Machine-learning estimates for possibly hypothetical materials.

Q: What does ML-DFT-HSE06 give for a N-on-Se substitution (N_Se) in HfSe3 (P2_1/m, No. 11) (remark: further charges may be stable)?
A: The (0/−) charge transition level above the VBM is 0.40 eV.

Q: What does ML-r2SCAN with HSE06 band edges give for an Al-on-Sb substitution (Al_Sb) in ScPdSb (F-43m, No. 216) (remark: further charges may be stable)?
A: The (0/−) charge transition level above the VBM is 0.02 eV.